Approximate values: calculated results with some random noise added.

For a crystalline MoZr electrode on a-HfO₂, with 7 interfacial O atoms per nm² (remark: a learned potential made the glass), the unrelaxed work of separation at the approximate r²SCAN level of theory is 3.4 J/m².
Estimated unrelaxed work of separation for single-layer SnO in contact with Ru (0001) (approximate r2SCAN+rVV10): about 1.7 J/m².
The approximate r²SCAN prediction for the unrelaxed work of separation of a HfSi electrode on a-HfSiO₄ (remark: a learned potential made the glass) is 1.24 J/m².
For the unrelaxed work of separation for single-layer SnS in contact with As (0001), the approximate r2SCAN+rVV10 value is 0.17 J/m².
For a crystalline NbPt electrode on a-Al₂O₃, with 2 interfacial O atoms per nm² (remark: a learned potential made the glass), the unrelaxed work of separation at the approximate r²SCAN level of theory is 2.17 J/m².
Going by approximate r²SCAN, the unrelaxed work of separation for Pt3Ir on amorphous ZrO2 (remark: a learned potential made the glass) should be about 1.86 J/m².
